Surrogate-model predictions

According to ML-HSE06, the Bi_Si-Mn_i pair in diamond cubic Si (Fd-3m) (remark: shallow levels aren't counted) has a transition level above valence band (+1/0) of 0.83 eV. According to surrogate r2SCAN, bromine migration by the interstitial mechanism in Ge (Fd-3m) (diamond-cubic, charge -1) has a rate-limiting migration barrier of 1.18 eV.